Surrogate-model predictions for known or invented materials:

compound; space group; method; result
Al4CuCe; Cmcm; ML-r²SCAN; plasmonic quality −ε1/ε2 at 633 nm 0.11
RhCoTe6; R-3; ML-r²SCAN; reflectance (650 nm) 61.0 %